# ML estimates for known or invented materials (not simulated directly)

ML-r²SCAN run on (101) Y2Rh2IrAuHg2 surface [#47] finished: vacuum work function = 3.9 eV
ML-r2SCAN+rVV10 with HSE06 band edges run on K(110) coating on Ta2O5(110) finished: Schottky barrier to the conduction band = 0.6 eV
ML-HSE06 run on Ba4Sb2Te2W3O22 [#149] finished: estimated VBM–CBM gap = 3.6 eV
ML-r2SCAN+U run on BaCoAsO5 [#15] finished: effective mass of holes = 4 m_e
ML-r²SCAN run on ZrCoRhGa [F-43m] finished: ΔE_f = -0.7 eV atom⁻¹
ML-r²SCAN run on VPd4Pt [P2/m] finished: ΔE_f = -0.2 eV atom⁻¹
ML-r2SCAN+rVV10 run on amorphous C73H15Mg12 at 2.346 g/cm³ (remark: a learned potential made the glass) finished: formation energy relative to the pure elements = 0.3 eV atom⁻¹
ML-HSE06 run on TaMnRuSi [#216] finished: ion-clamped dielectric constant = 19
ML-r2SCAN+U run on TiTaF7 [C2/c] finished: K_0 = 35 GPa
ML-r²SCAN run on (111) LaAsTe surface [#62] finished: VBM depth below vacuum = 4.3 eV
ML-HSE06 run on RbGaPo2 [#140] finished: ΔE_f = -0.7 eV atom⁻¹
ML-r2SCAN+rVV10 with HSE06 band edges run on Fe4N(111) [Pm-3m]/Rb2Te(110) [Fm-3m] interface (remark: this method failed a lab check) finished: Schottky barrier to the conduction band = 0.3 eV